Every entry in this file is a machine-learned estimate of what the listed functional would return, not a calculated or measured result. Some random noise has been added.

The predicted defect binding energy (pair and separate parts all uncharged, positive means bound) for the Zr_i defect and B on the Ge sublattice side by side in Ge, using estimated HSE06, is about 1.5 eV.
What does estimated HSE06 give for the binding energy (drop in energy from two distant neutral defects to one neutral pair) of N at an interstitial site with a single Ta atom replacing Ti as its nearest neighbour in rutile TiO2? 2.61 eV.
Evaluating the binding energy (separated minus paired, all defects neutral) for the nearest-neighbour configuration of interstitial Cu and La substituting for Si in silicon with estimated HSE06 gives about 2.4 eV.
Next is a single O vacancy immediately neighbouring the Zr_Sn substitutional defect in SnO, where estimated HSE06 puts the pair binding energy (neutral charge states, negative if unbound) at -0.04 eV.
The predicted film-substrate work of separation (including relaxation, with the impurity remaining on the surface where it is more stable) for the Rh(111)/lithiophosphate-type Li3PO4(110) interface with H at a dose of 2.6e14 cm^-2 (remark: this method failed a lab check: a work of adhesion's change between two substrates), using estimated r2SCAN+rVV10, is 0.8 J/m2.
The estimated HSE06 prediction for the incremental interstitial binding energy of the Cr_i defect bound to the As3V complex in germanium (remark: all defects neutral) is 2.8 eV.
